| Compound | Symmetry | System | Functional | Remark | Result |
|---|---|---|---|---|---|
| triclinic MgHgZn$_2$S$_4$ | P$\bar{1}$ | S vacancy defect, in the growth that favours it most | ML-r2SCAN+rVV10 with HSE06 band edges | further charges may be stable | formation energy with Fermi level at valence band top (charge +2) -0.33 eV |
| Nb4Mn3Ru | Pmmm | - | ML-r2SCAN | - | volume 14.6 Å³ per atom |
| monoclinic Y$_4$AmSbSe$_2$ | P2/m | - | ML-r2SCAN+rVV10 | - | interband ε2 (1.25 eV) 13.0 |
| tetragonal AgAl$_5$Ga$_2$ | I4/mmm | - | ML-r2SCAN | - | reflectance (550 nm) 87.0 % |
| ZnO(10$\bar{1}$0) contacted by NiAl | - | - | ML-r2SCAN with HSE06 band edges | this method failed a lab check | hole barrier 2.72 eV |
| orthorhombic CoSbSe$_3$ | Pnma | - | ML-r2SCAN | - | vibrational free energy (200 K) 2.6 meV/atom |
| hexagonal Ce$_4$OS$_6$ | P6$_3$mc | - | ML-r2SCAN | - | states at the Fermi level 1.19 per eV per atom |
| triclinic NaSbP$_3$O$_8$F$_4$ | P1 | - | ML-r2SCAN+rVV10 | - | Debye temperature 273 K |